Machine-learning estimates.

ML-DFT-r2SCAN run on Ca6O18PtSc4Se2 [I4/mmm, #139], (105) face, from the bulk band edges finished: ionization potential (IP) = 4.69 eV
ML-r2SCAN+rVV10 run on a-Hf46Sn24Te23Se7 (remark: a learned potential made the glass) finished: Young's modulus = 63 GPa
an ML model of a dielectric-dependent hybrid with spin–orbit coupling run on PbHfO3/LaIn0.5Lu0.5O3 on NdScO3(001) (remark: this method failed a lab check) finished: band offset CBM(LaIn0.5Lu0.5O3) − CBM(PbHfO3) = 2.34 eV
ML-DFT-r2SCAN run on Hf6TaSn2N5 [Pmmm] finished: estimated bandgap = 0.00 eV
ML-DFT-r2SCAN run on Al3Au54Mn3Pd10Sc2 [P4/mmm, #123] finished: G = 25.9 GPa
ML-DFT-r2SCAN run on GaGePt2Y4 [P-6m2, #187] finished: bulk modulus B = 88 GPa
ML-DFT-r2SCAN run on K3NaZn2Ni2O8 [P-43m] finished: bulk modulus B = 66 GPa
ML-r2SCAN+rVV10 run on 3C-Ag (111)/orthorhombic AlGaN2 (100) [wurtzite (11-20)] (remark: this method failed a lab check) finished: work of separation (WoS) = 1.33 J/m²